Mg₅Pd₆Al₆ [Im3̄m, no. 229]
functional: ML-r2SCAN
Poisson coefficient: 0.310

Sr₆ZnCd₂Sb₆ [Fmmm, no. 69]
functional: ML-r2SCAN+rVV10
Poisson coefficient: 0.251

PrGa₂Fe₂Si₂Ni₂Pd [I4/mmm, no. 139]
functional: ML-r2SCAN
Poisson coefficient: 0.292

BaP₃ [P2₁/c, no. 14]
functional: ML-r2SCAN+rVV10
Poisson coefficient: 0.258

Cu₃Cr₄S₈ [R3m, no. 160]
functional: ML-r2SCAN
Poisson coefficient: 0.319

Y₉Ga₃B₄Au₁₆ [P1, no. 1]
functional: ML-r2SCAN
Poisson coefficient: 0.341

AgIn3P2Se2 [P-4m2]
functional: ML-r2SCAN+rVV10
Poisson coefficient: 0.353

YIrO5 [P-1]
functional: ML-r2SCAN
Poisson coefficient: 0.283